Machine-learning estimates (not first-principles results).

Calculations on AgAu7Ga2Sb2 (I4/mmm, No. 139) with ML-r2SCAN meta-GGA yield a reflectance (650 nm) of 79.3 %.
Calculations on CsY3Ga2Te4 (P2/m) with ML-r²SCAN+rVV10 yield a reflectance (650 nm) of 30.0 %.
Calculations on LaPtAg2 (Cmcm, No. 63) with ML-r2SCAN meta-GGA yield a reflectance (650 nm) of 51.7 %.
With ML-r2SCAN meta-GGA, we obtain for Au3Sn4 (C2/m, No. 12) a reflectance (650 nm) of 75.0 %.
With ML-r2SCAN meta-GGA, we obtain for AgCu3 (Pm-3m, No. 221) a reflectance (650 nm) of 78.2 %.
With ML-r2SCAN meta-GGA, we obtain for Mg4Zn3CuNi16 (P3m1, No. 156) a reflectance (650 nm) of 66.0 %.
Calculations on V4Cr2Fe3 (P-1, No. 2) with ML-r2SCAN meta-GGA yield a reflectance (650 nm) of 55.7 %.
Calculations on CuAuSb2 (Amm2, No. 38) with ML-r2SCAN meta-GGA yield a reflectance (650 nm) of 60.5 %.
With ML-r2SCAN meta-GGA, we obtain for Tb2NiSn6 (P2/m, No. 10) a reflectance (650 nm) of 60.2 %.
Calculations on HfRhIrGa (F-43m) with ML-r2SCAN meta-GGA yield a reflectance (650 nm) of 45.7 %.
With ML-r2SCAN meta-GGA, we obtain for Si3Mn2Mg (P4/mmm) a reflectance (650 nm) of 48.9 %.
With ML-r2SCAN meta-GGA, we obtain for LuMoSi (Pnma) a reflectance (650 nm) of 51.4 %.